Estimates for ideal, clean interfaces

{"compound": "rock salt-type NaCl(110)–AgMg(110) interface", "method": "surrogate r2SCAN+rVV10", "remark": "this method failed a lab check: a work of adhesion's change between two substrates", "W_sep [J/m2]": 0.49}
{"compound": "cubic RuAl(100)/cubic GeTe(110) interface", "method": "surrogate r2SCAN+rVV10", "remark": "this method failed a lab check: work of separation", "W_sep [J/m2]": 3.72}
{"compound": "cubic LaTe(100)/tetragonal ZnSnSb2(100) interface", "method": "surrogate r2SCAN+rVV10", "remark": "this method failed a lab check: work of separation", "W_sep [J/m2]": 0.79}
{"compound": "P63/mcm Mn5Ge3(10-10) on Cmc21 Si2N2O(110)", "method": "surrogate r2SCAN+rVV10", "remark": "this method failed a lab check: work of separation", "W_sep [J/m2]": 1.68}
{"compound": "Cmc21 ZrGeTe4(010) on Pnma Sb2Se3(100)", "method": "surrogate r2SCAN+rVV10", "W_sep [J/m2]": 0.32}
{"compound": "tetragonal TiAl(101)/cubic ErAs(100) interface", "method": "surrogate r2SCAN+rVV10", "W_sep [J/m2]": 1.9}
{"compound": "hexagonal NbN(10-10)/tetragonal Pd4Se(110) interface", "method": "surrogate r2SCAN+rVV10", "W_sep [J/m2]": 2.23}
{"compound": "orthorhombic CoGe2(201)/orthorhombic Cu3Ge(001) interface", "method": "surrogate r2SCAN+rVV10", "W_sep [J/m2]": 2.01}
{"compound": "tetragonal TiGa3(101)/cubic Ba3SnO(100) interface", "method": "surrogate r2SCAN+rVV10", "W_sep [J/m2]": 1.56}
{"compound": "orthorhombic W2C(111)/cubic MgTe2(100) interface", "method": "surrogate r2SCAN+rVV10", "remark": "this method failed a lab check: work of separation", "W_sep [J/m2]": 2.12}
{"compound": "hexagonal Ta5N6(0001)/rhombohedral B6O(0001) interface", "method": "surrogate r2SCAN+rVV10", "remark": "this method failed a lab check: work of separation", "W_sep [J/m2]": 3.05}
{"compound": "cubic CuS2(100)/orthorhombic LaOS(201) interface", "method": "surrogate r2SCAN+rVV10", "remark": "this method failed a lab check: work of separation", "W_sep [J/m2]": 0.6}
{"compound": "rhombohedral LaCuO3(11-20)/hexagonal Zn(0001) interface", "method": "surrogate r2SCAN+rVV10", "W_sep [J/m2]": 1.83}
{"compound": "Cmcm TaB(010) on P63/mmc PdTe(10-10)", "method": "surrogate r2SCAN+rVV10", "W_sep [J/m2]": 3.52}
{"compound": "berlinite-type GaPO4(01−12)–La(001) interface", "method": "surrogate r2SCAN+rVV10", "remark": "this method failed a lab check: a work of adhesion's change between two substrates", "W_sep [J/m2]": 2.24}
{"compound": "cubic TaIr3(100)/hexagonal Zr(10-10) interface", "method": "surrogate r2SCAN+rVV10", "W_sep [J/m2]": 5.91}
{"compound": "rhombohedral Y2C(10-14)/cubic CuCl(110) interface", "method": "surrogate r2SCAN+rVV10", "remark": "this method failed a lab check: work of separation", "W_sep [J/m2]": 2.03}
{"compound": "hexagonal CoSn(0001)/cubic CaTe(100) interface", "method": "surrogate r2SCAN+rVV10", "remark": "this method failed a lab check: work of separation", "W_sep [J/m2]": 1.05}
{"compound": "hexagonal Cd(10-11)/rhombohedral NaInS2(10-11) interface", "method": "surrogate r2SCAN+rVV10", "remark": "this method failed a lab check: work of separation", "W_sep [J/m2]": 0.55}
{"compound": "cubic SiGe(110)/cubic SrS(100) interface", "method": "surrogate r2SCAN+rVV10", "W_sep [J/m2]": 0.5}
{"compound": "rhombohedral CaGa2As2(10-14)/cubic KBr(110) interface", "method": "surrogate r2SCAN+rVV10", "W_sep [J/m2]": 0.34}
{"compound": "P63/mmc ZrNi3(10-10) on I4/mmm Gd2BiO2(001)", "method": "surrogate r2SCAN+rVV10", "W_sep [J/m2]": 2.79}
{"compound": "tetragonal IrO2(100)/orthorhombic Ti3B4(001) interface", "method": "surrogate r2SCAN+rVV10", "W_sep [J/m2]": 5.38}
{"compound": "hexagonal YSi2(10-11)/cubic TaIr3(100) interface", "method": "surrogate r2SCAN+rVV10", "W_sep [J/m2]": 4.8}
{"compound": "Pm-3m HoHg(110) on Pnma GdAlO3(001)", "method": "surrogate r2SCAN+rVV10", "remark": "this method failed a lab check: work of separation", "W_sep [J/m2]": 2.05}
{"compound": "cubic ScSe(100)/hexagonal Ta4AlC3(0001) interface", "method": "surrogate r2SCAN+rVV10", "W_sep [J/m2]": 2.04}
{"compound": "cubic Ag(100)/monoclinic Ni5Ge3(100) interface", "method": "surrogate r2SCAN+rVV10", "W_sep [J/m2]": 2.39}
{"compound": "Im-3m Nb(110) on I-42d CuBSe2(110)", "method": "surrogate r2SCAN+rVV10", "remark": "this method failed a lab check: work of separation", "W_sep [J/m2]": 2.43}
{"compound": "cubic Ir(100)/tetragonal Nb4N5(100) interface", "method": "surrogate r2SCAN+rVV10", "W_sep [J/m2]": 3.81}
{"compound": "hexagonal LiO(0001)/cubic ScN(100) interface", "method": "surrogate r2SCAN+rVV10", "W_sep [J/m2]": 1.14}
{"compound": "Pt(111) on MoSi2(110) (molybdenum disilicide structure)", "method": "surrogate r2SCAN+rVV10", "remark": "this method has passed no lab check, and failed one on pairs that react", "W_sep [J/m2]": 4.23}
{"compound": "Fd-3m YIr2(100) on P4/nmm CaHBr(001)", "method": "surrogate r2SCAN+rVV10", "remark": "this method failed a lab check: work of separation", "W_sep [J/m2]": 0.5}